# Predictions of a model fitted to DFT for materials that may not exist (not first-principles results)

ML-r2SCAN run on Sc6ZnIn3Ni2Au12 [No. 85], (001) surface finished: surface energy = 1.16 J/m²
ML-PBEsol run on CoBe3 [Pm-3m], (111) surface finished: surface energy = 2.51 J/m²
ML-r2SCAN+rVV10 run on CoNiSb2 [No. 164], (02-21) surface finished: surface energy = 1.38 J/m²
ML-r2SCAN+rVV10 run on BaSrSc2Si2 [No. 8], (010) surface finished: surface energy = 0.88 J/m²
ML-r2SCAN run on Au2Rh2Ga [No. 15], (11-1) surface finished: surface energy = 1.36 J/m²
ML-r2SCAN run on V2HfTc [No. 225], (311) surface finished: surface energy = 2.44 J/m²
ML-r2SCAN+rVV10 run on Ga5Sb3Te3 [Pmm2], (112) surface finished: surface energy = 0.59 J/m²
ML-r2SCAN run on Pd9Tl2Sb [No. 107], (110) surface finished: surface energy = 1.22 J/m²